These calculated values have been blurred a little, so none is exact

## 4H-SiC, N atom occupying a C site paired with a F interstitial
approximate HSE06 results
binding energy with the Fermi level at the conduction band's bottom: 0.56 eV

## β-Ga2O3, complex of beryllium substituting for gallium and nitrogen on the oxygen site
approximate HSE06 results
remark: Be_Ga–N_O(+1) is lower with its parts further apart
pair binding energy at total charge +1: 0.95 eV

## monoclinic HfO2 (P21/c), nitrogen atom occupying an oxygen site paired with substitutional tin on the hafnium sublattice
approximate HSE06 results
remark: the host may rearrange around N_O–Sn_Hf(+5); N_O(+5) may not be converged
binding energy (positive if they attract) (N_O(+5) + Sn_Hf(0) → N_O–Sn_Hf(+5)): -0.32 eV

## α-Al2O3, one C atom in place of a host Al atom and the Y_Al substitutional defect on neighbouring sites
approximate HSE06 results
remark: C_Al–Y_Al(-5) can rearrange into a lower defect; C_Al–Y_Al(-5) has rearranged away from the named sites; the host may rearrange around C_Al–Y_Al(-5); C_Al–Y_Al(-5) may not be converged; the host may rearrange around C_Al(-3)
complex binding energy with E_F at the conduction band's bottom: 4.1 eV